crystal & symmetry & method & result \\
\hline
Fr4Rb6Al5Ag5F30 & C2 & ML-r2SCAN meta-GGA & ε∞ (r2SCAN) 2.3 \\
Sr2MgUO6 & P-1 & ML-r2SCAN meta-GGA & ε∞ (r2SCAN) 4.0 \\
Sr4Sb6O19 & I23 & ML-r2SCAN meta-GGA & optical permittivity ε_opt 3.4 \\
Fr2UO7F & Cm & ML-r²SCAN+U and HSE06 & optical permittivity ε_opt 2.7 \\
BaCaSeClF11 & P-1 & ML-r2SCAN meta-GGA & optical permittivity ε_opt 2.4 \\
SrCrSi4O10 & P4/ncc & ML-HSE06 hybrid DFT & optical permittivity ε_opt 2.5 \\
GeSi38BC39As & P1 & ML-r2SCAN meta-GGA & ε∞ (r2SCAN) 6.8 \\
Cs2AgVO4 & P3 & ML-HSE06 hybrid DFT & optical permittivity ε_opt 3.0 \\
Ra3ZnTiWO9 & P6_3mc & ML-HSE06 hybrid DFT & optical permittivity ε_opt 4.2 \\
C4H12AuN & P4/nmm & ML-r²SCAN and r²SCAN+rVV10 & optical permittivity ε_opt 2.9 \\
Li2BeCl4 & Pnna & ML-r2SCAN meta-GGA & ε∞ (r2SCAN) 2.8 \\
KMoReO7 & Cmc21 & ML-r²SCAN+U and HSE06 & optical permittivity ε_opt 3.5 \\
Bi3NiO6 & P-1 & ML-r²SCAN+U and HSE06 & optical permittivity ε_opt 6.6 \\
CaSiWO6 & P312 & ML-HSE06 hybrid DFT & optical permittivity ε_opt 3.7 \\
CsGa3Se5 & P2_1/c & ML-r2SCAN meta-GGA & optical permittivity ε_opt 5.2 \\
RuC6O5F6 & P-1 & ML-r2SCAN meta-GGA & ε∞ (r2SCAN) 2.6 \\
AgBi3Se8 & P2_1/m & ML-HSEsol & optical permittivity ε_opt 14 \\
Ca3Zn2Ni3Ge8O24 & P2_1/c & ML-r²SCAN and HSE06 & optical permittivity ε_opt 3.3 \\
Tl2BaF4 & Pnma & ML-HSE06 hybrid DFT & optical permittivity ε_opt 3.1 \\
CuMg4O5 & C2/m & ML-r²SCAN+U and HSE06 & optical permittivity ε_opt 3.4 \\
BaMg(O2)2 & P1 & ML-HSE06, on the structure from r²SCAN & high-frequency dielectric constant (HSE06) 2.8 \\
LaCO & C2/m & ML-r2SCAN meta-GGA & optical permittivity ε_opt 4.2 \\
LiFeZr2O6 & C2/c & ML-r²SCAN+U and HSE06 & optical permittivity ε_opt 4.3 \\
Li3W4PdPt3In3Sn & R3m & ML-HSE06, on the structure from r²SCAN+rVV10 & high-frequency dielectric constant (HSE06) 21 \\